Surrogate-model predictions

Q: What does ML-predicted HSE06 give for Sb on the Ge sublattice adjacent to W on the Ge sublattice in quartz-type GeO2?
A: The association energy for Sb_Ge(+1) + W_Ge(+1) → Sb_Ge–W_Ge(+2) is -0.48 eV.

Q: What does estimated HSE06 give for interstitial Mg diffusion in ZnTe in F-43m (zinc-blende, charge +2)?
A: The hopping barrier for long-range diffusion is 0.74 eV.

Task: estimate the estimated HSE06 result for a complex of an Ag_Hf substitution and a tin atom occupying a hafnium site in monoclinic HfO2 (remark: shallow levels aren't counted).
Answer: thermodynamic charge transition level (-2/-3) from the valence band 2.05 eV

Task: estimate the ML-HSE06 result for a complex of substitutional lanthanum on the gallium sublattice and niobium at a gallium site in wurtzite GaN in P63mc.
Answer: binding energy of the pair in charge state 0 0.25 eV

Q: What does ML-HSE06 give for C on N's site next to interstitial N in wurtzite AlN in P63mc (remark: shallow levels aren't counted)?
A: The ε(+4/+3) − E_V is 0.18 eV.

Task: estimate the estimated HSE06 result for Si at a site normally held by Ca paired with the Y_Ca substitutional defect at nearest-neighbour distance in alpha-CaF2 (remark: shallow levels aren't counted).
Answer: -1/-3 level, VBM-referenced 8.99 eV

Task: estimate the ML-predicted HSE06 result for B on Ga's site next to interstitial H in β-Ga2O3.
Answer: pair binding energy (B_Ga(0) + H_i(+1) → B_Ga–H_i(+1)) 0.57 eV

Task: estimate the surrogate HSE06 result for the F_O-Lu_Ga pair in crystalline InGaZnO4, with Ga and Zn ordered in rows.
Answer: defect-pair binding energy for F_O(+1) + Lu_Ga(0) → F_O–Lu_Ga(+1) 0.21 eV

Task: estimate the surrogate HSE06 result for a nearest-neighbor pair of Bi in place of one C atom and substitutional Be on the Si sublattice in 3C-SiC (remark: shallow levels aren't counted).
Answer: thermodynamic charge transition level (+1/0) from the valence band 0.58 eV

Q: What does ML-predicted HSE06 give for Mn atom at an interstitial site in charge state +1 in tetragonal ZrO2?
A: The energy barrier for diffusion (excluding formation) is 1.55 eV.

Q: What does ML-predicted HSE06 give for the P interstitial, q = +1 in TiO2 (anatase)?
A: The migration barrier is 1.55 eV.

Task: estimate the ML-predicted HSE06 result for the nearest-neighbour pair of Ga on the Mo sublattice and one Fe atom in an interstitial position in bulk 2H-MoS2.
Answer: neutral complex dissociation energy 2.89 eV

Task: estimate the ML-r2SCAN result for As interstitial [+1] in HfZrO4 in Pc (ordered ferroelectric).
Answer: migration energy 1.22 eV

Task: estimate the estimated HSE06 result for the S_O-Cr_i complex in hexagonal La2O3.
Answer: binding energy (positive if they attract) (S_O(+4) + Cr_i(+4) → S_O–Cr_i(+8)) -1.89 eV

Task: estimate the ML-HSE06 result for substitutional Ag on the Y site in the first coordination shell of a single B atom replacing Y in cubic Y2O3 in Ia-3 (remark: shallow levels aren't counted).
Answer: transition level above valence band (-1/-2) 2.04 eV

Q: What does surrogate HSE06 give for Ge at a site normally held by In as a nearest neighbour of Ni at an interstitial site in zinc-blende InP in F-43m?
A: The binding energy of the +1 complex is 0.14 eV.